Predictions of a model fitted to DFT (not first-principles results):

Cu2YLa (space group P21/m)
functional: ML-r²SCAN
largest intraband plasma frequency: 3.21 eV

Sn3RhMg3 (space group P63/mmc)
functional: ML-r2SCAN+D4
cell volume per atom: 21.7 Å³ per atom

PtRuNb2 (space group P4/mmm)
functional: ML-r²SCAN
ρ_0 × λ: 6.7 ×10⁻¹⁶ Ω m²

BaGe2Br6 (space group C2/m)
functional: ML-r2SCAN+rVV10
m_h* (DOS): 4.1 m_0

Mo2Ti3Ge3 (space group Amm2)
functional: ML-r²SCAN
E_coh per atom: 5.15 eV per atom

GaYTe3 (space group R-3)
functional: ML-HSE
bandgap calculated with spin–orbit coupling (SOC): 0.77 eV

Ni2Al2O5 (space group Pnma), 300 K
functional: ML-r2SCAN+U
frequency at which the normalised accumulated lattice thermal conductivity reaches 50%: 83.5 cm-1

SnK2Br6 (space group P4/mnc)
functional: ML-r2SCAN+rVV10
valence-band separation E_v1 − E_v2: 0.002 eV

ThRb7HBr6Cl4 (space group P1)
functional: ML-r2SCAN+rVV10 shifted to the HSE06 gap
photon energy hν at the 10 per micron onset of direct absorption: 5.65 eV

AgLa4Yb (space group F-43m)
functional: ML-r²SCAN
luminous transmittance T_lum for a 10 nm thin film: 24.0 %

WC-type TcC
functional: ML-r²SCAN
unscreened intraband plasma energy: 5.85 eV

Fe2MnAu (space group Immm)
functional: ML-r²SCAN
largest intraband plasma frequency: 5.93 eV

YSiO3 (space group P-1)
functional: ML-r2SCAN+rVV10
Young's modulus of elasticity: 139 GPa

In5ZnSr6 (space group Cmmm)
functional: ML-r²SCAN
bandwidth of hyperbolic dispersion: 0.000 eV

LiSnPdRhLa (space group P4/nmm)
functional: ML-r²SCAN
v_t: 1.83 km s⁻¹

Pd6Ir7Fe3Al (space group Fmm2)
functional: ML-r²SCAN
spin polarization ratio at the Fermi energy (absolute value): 0.5 %

Bi5Zn4V7Mg4O16 (space group P-1)
functional: ML-r²SCAN
ferromagnetic stabilization energy relative to the lowest competing magnetic order: -91 meV per magnetic atom

Sm3MnInS7 (space group P63)
functional: ML-r²SCAN
lattice vibrational free energy at 600 K: -150 meV atom⁻¹

amorphous tungsten aluminum oxide (Al/(W+Al) = 0.41)
functional: ML-r2SCAN+rVV10
remark: a learned potential made the glass
cation coordination number (mean): 4.73

Mn3MoV4 (space group Pmmm)
functional: ML-r²SCAN
interband part of Im ε(ω) at a photon energy of 0.5 eV: 61

YBiO3 (space group R3c), N on O's site, in the growth that favours it most
functional: ML-r2SCAN with HSE06 band edges
remark: further charges may be stable
formation energy in the +2 charge state with the Fermi level at the valence band maximum: 1.20 eV

Bi2LaLi2Na (space group P-3m1)
functional: ML-r2SCAN+rVV10 shifted to the HSE06 gap
photon energy hν at the 10 per micron onset of direct absorption: 1.49 eV

CsV2P2WO13 (space group C2/m)
functional: ML-r2SCAN+U
single-crystal elastic constant C12: 35 GPa

orthorhombic perovskite NbAgO3 (space group Pbcm)
functional: ML-r2SCAN+SOC
valence-band spin splitting: 0.00 meV

WTi2Sr9O18 (space group C2/c)
functional: ML-r²SCAN
lattice vibrational free energy at 50 K: 54.8 meV atom⁻¹

Ba3BO3P (space group P63/mmc)
functional: ML-r²SCAN
E_b (hole polaron): 117 meV

CaZnGe2O6 (space group C2/c)
functional: ML-r2SCAN+SOC
valence-band spin-splitting strength α_v: 0.0000 eV Å

Al2NaTlBr8 (space group R-3)
functional: ML-r2SCAN+rVV10 shifted to the HSE06 gap
long-wavelength refractive index: 1.83

ScHfF7 (space group P21)
functional: ML-r²SCAN
single-crystal elastic constant C66: 57.3 GPa

Ag3La2SbSe6 (space group P-1)
functional: ML-r²SCAN
E_coh per atom: 3.88 eV per atom

Nb2MnK2O7 (space group P42/mnm)
functional: ML-r2SCAN+rVV10
maximum local magnetic moment: 4.0 μ_B

La2TeO6 (space group Immm)
functional: ML-r2SCAN shifted to the HSE06 gap
predicted absorption onset relative to the band gap: 0.567 eV